Neural-network predictions for known or invented materials (not first-principles results).

formula & space group & functional & spectral position of the reflectivity minimum [nm] \\
\hline
Ba2Pu10MgAl2Ru6 & P4/mmm & ML-r2SCAN & 474 \\
NbO & Pm-3m & ML-r2SCAN & 466 \\
orthorhombic Cu2In intermetallic & No. 63 & ML-r2SCAN & 667 \\
tetragonal calcium magnesium silver oxide Ca2Mg2Ag5O & No. 123 & ML-r2SCAN & 576 \\